Surrogate-model predictions

In₂O₃ (space group Ia-3), vacancy-assisted diffusion of substitutional As on O sites, bixbyite, q = -1 | ML-DFT (r2SCAN) | migration barrier 2.83 eV